Estimated by a model fitted to DFT

4H-SiC, 1NN complex of substitutional N on the C site with a single Sb atom replacing Si by ML-estimated HSE06 -> binding energy of the +1 complex 0.27 eV
o-HfO2 in Pca21, Hf vacancy paired with Nb substituting for Hf at nearest-neighbour distance by ML-estimated HSE06 -> binding energy of the complex formed via Nb_Hf(+1) + v_Hf(0) → Nb_Hf–v_Hf(+1) 0.4 eV